Surrogate-model predictions

Calculations on α-Ta(100) grown on cubic PtSn2(110) with surrogate r²SCAN+rVV10 yield a work of separation (WoS) of 2.98 J m⁻².
Calculations on Pnma CaSnO3(010) on Pm-3m KNiF3(100) with surrogate r²SCAN+rVV10 yield a work of separation (WoS) of 2.15 J m⁻².
Calculations on cubic Co2MnSi(110) grown on hexagonal PtSn(10-10) with surrogate r²SCAN+rVV10 yield a work of separation (WoS) of 2.58 J m⁻².
With surrogate r²SCAN+rVV10, we obtain for hexagonal C(0001) grown on tetragonal LaCuOSe(101) (remark: this method failed a lab check: work of separation) a work of separation (WoS) of 0.36 J m⁻².
With surrogate r²SCAN+rVV10, we obtain for cubic ZrIr3(100) grown on cubic GaAs(100) (remark: this method failed a lab check: work of separation) a work of separation (WoS) of 3.95 J m⁻².
With surrogate r²SCAN+rVV10, we obtain for Im-3m Ta(110) on R-3m KSmS2(10-14) (remark: this method failed a lab check: work of separation) a work of separation (WoS) of 1.6 J m⁻².
With surrogate r²SCAN+rVV10, we obtain for hexagonal close-packed Os(10-10) grown on D0a Cu3Al(001) a work of separation (WoS) of 4.13 J m⁻².
With surrogate r²SCAN+rVV10, we obtain for I41md NbAs(001) on Pm-3m Ni3Si(100) a work of separation (WoS) of 5.24 J m⁻².